# Machine-learning estimates for real and hypothetical materials

ML-r2SCAN meta-GGA run on Hf0.65Al0.25Ti0.1O1.875 glass (remark: a learned potential made the glass) finished: static relative permittivity ε_r = 17